Estimates, from a fitted model

Columns: ML-estimated lattice parameter a [Å]; ML-estimated isotropic shear modulus [GPa]
hexagonal BaSn2.85In0.15 (space group P6_3/mmc), 8.9 16.9
trigonal LiMgAlF6 (space group P321), 5.52 48.4
cubic Sc3SrO (space group Pm-3m), 4.52 45.3
SiHg (space group P4/mmm), 3.54 17.5
hexagonal Sm2Co12As7 (space group P6_3/m), 9.4 68
LuO2 (space group P4/nmm), 4.34 78
Nd4NiTe (space group F-43m), 10.3 18.8
cubic Pd0.78In0.22 (space group Fm-3m), 4.25 53
tetragonal In8EuFe4 (space group I4/mmm), 9.0 41.1
NiYbMnGa (space group F-43m), 6.9 42.0
Dy2FeCo4Ge2 (space group I4/mmm), 5.05 61
hexagonal LuAl3C3 (space group P6_3/mmc), 3.42 133
tetragonal SrAg4In8 (space group I4/mmm), 10.2 23.8
cubic Ta2Cu (space group Pa-3), 5.10 82
tetragonal EuRu2Hg2 (space group I4/mmm), 5.22 36.1
cubic Re0.7W0.3C (space group Fm-3m), 4.25 243
cubic Pd7GeTe5I (space group F-43m), 9.0 23.5
Ce33Fe13Sn18Si34 (space group Im-3m), 8.0 47.7
hexagonal Ba6Gd2O17Si4 (space group P6_3/mmc), 7.4 46.9
PrCd2Cu4 (space group I4/mmm), 6.9 34.4
tetragonal ZrFe2Ga4 (space group I4/mmm), 7.7 65
rhombohedral La0.75Sr0.3Fe0.7Ni0.25O3 (space group R-3c), 5.01 70
cubic Sc4Sb3 (space group I-43d), 9.3 40.4
trigonal KZn2CdAu2O6F (space group P-31c), 6.4 29.0